ML estimates for possibly hypothetical materials (not simulated directly)

Calculations on Fd-3m La2Hf2O7(110) on F-43m ZnSe(110) with ML-r2SCAN+rVV10 (remark: this method failed a lab check) yield a work of separation of 0.64 J/m².

Calculations on Ti2Be3InSi6C2 [R-3m] with ML-r²SCAN yield a formation energy of -0.22 eV per atom.

With ML-r2SCAN+rVV10, we obtain for a cubic YPt3 (111)/monoclinic BiO2 (001) stack, lattice match 2 (remark: this method failed a lab check) a work of separation of 2.49 J/m².

Calculations on PdAg [Pm-3m] with ML-r²SCAN yield a plasma frequency of 6.60 eV.